Machine-learning estimates, not calculations

* polar orthorhombic HfO2, single Y atom replacing Hf immediately neighbouring substitutional Lu on the Hf site: estimated HSE06 (remark: shallow levels aren't counted) transition level above valence band (+1/0) 0.48 eV